Properties predicted by machine learning for materials that may not exist (not first-principles results):

## CaMgSi (P-62m)
ML-r²SCAN results
Young's modulus (Y): 112 GPa

## AgGa5Se8 (F-43m)
ML-r2SCAN+rVV10 results
Young's modulus (Y): 54 GPa

## Al4Si3O12 (Pnma)
ML-r²SCAN results
Young's modulus (Y): 230 GPa

## KSc4O2N3 (R-3m)
ML-r2SCAN+rVV10 results
Young's modulus (Y): 242 GPa

## Ta5Be2Cr3Au6 (Pmm2)
ML-r²SCAN results
Young's modulus (Y): 190 GPa

## RbLuCaTe3 (Cmcm)
ML-r2SCAN+U results
Young's modulus (Y): 39.2 GPa

## Th4Co7Ge6 (Im-3m)
ML-r²SCAN results
Young's modulus (Y): 174 GPa

## O4SnBi2Te (I-4m2)
ML-r2SCAN+rVV10 results
Young's modulus (Y): 111 GPa